We used a machine-learned model to estimate what the named method would give for every value below; these are not calculations or measurements. Some random noise has been added.

For the Ti(0001)/rhombohedral trifluoride-type AlF3(10-10) junction incorporating 9.2e14 N atoms per square centimetre (remark: not checked against measurements), ML-estimated r2SCAN gives the relaxed interfacial work of separation as 1.48 J/m2.
Q: What is the ML-estimated r2SCAN bulk-to-interface segregation energy for the Au_i defect located at the SiGe(001)/V3Ge boundary (remark: an idealized interface)? A: -2.7 eV.
The ML-estimated r2SCAN+rVV10 number for the work of separation (relaxed separated slabs minus the joined interface, per unit area, with the impurity on its preferred side) of Cu(111) on rock salt-type TiN(001) with 1.3e15 atoms/cm² of B trapped beneath the film (remark: this method has passed no lab check, and failed one on pairs that react) is about 2.7 J/m2.
Modelling TiN(001) in contact with Al-ended 211 MAX-type Ti2AlC(0001) across an interface containing F at an areal density of 5.2 nm^-2 (remark: not checked against measurements) with ML-estimated r2SCAN, one finds that the impurity-modified work of separation is 0.8 J/m².
Here the bulk-to-interface segregation energy for the Co_i defect at the buried interface of PtGa2-covered Si(111) (remark: an idealized interface) is given by ML-estimated r2SCAN as about -1.8 eV.
The short answer is that the ML-estimated HSE06 interstitial detachment energy (cost of moving the added interstitial far from the cluster, all species neutral) for one Ni atom in an interstitial position trapped by the Se4V cluster in germanium is 0.98 eV.
Property: work of separation (relaxed separated slabs minus the joined interface, per unit area, with the impurity on its preferred side); system: Al(001) on rhenium diboride-type ReB2(10-10) with C at 6.2 atoms per nm² between them (remark: this method has passed no lab check, and failed one on pairs that react); ML-estimated r2SCAN+rVV10 value: about 3.4 J/m².
If you need the association energy (energy released on pairing, with all species neutral) for the nearest-neighbour configuration of C at a site normally held by O and Sc at an interstitial site in rutile GeO2, ML-estimated HSE06 gives 2.57 eV.
The pairwise binding energy for As occupying one S site and the V_Mo defect in adjacent positions in the monolayer MoS2 lattice (remark: all defects neutral), according to ML-estimated HSE06, is 1.66 eV.
Entry for germanium with the Au-on-Ge substitution sitting right next to one Fe atom in place of a host Ge atom: ML-estimated HSE06 defect binding energy (pair and separate parts all uncharged, positive means bound) = 0.5 eV.
The table lists the ML-estimated HSE06 neutral binding energy (referenced to the two isolated neutral defects, positive if pairing is favoured) for one Ag atom in place of a host La atom and Sc at an interstitial site on neighbouring sites in La2O3 (P-3m1) as 6.3 eV.
For an adsorbed Al atom and one Bi atom in place of a host Se atom on neighbouring sites in monolayer WSe2, the pair binding energy (neutral charge states, negative if unbound) expected from ML-estimated HSE06 is about 1.3 eV.
The segregation energy (negative when the best interface site is more stable than a site inside the semiconductor) for a single As atom replacing Si where Er5Si3 (Mn5Si3 type) meets Si(001) (remark: an idealized interface), according to ML-estimated r2SCAN, is about -1.1 eV.
ML-estimated HSE06 binding energy (separated minus paired, all defects neutral) for the first-neighbour pair formed by one Nb atom in an interstitial position and substitutional Ba in germanium: 2.7 eV.
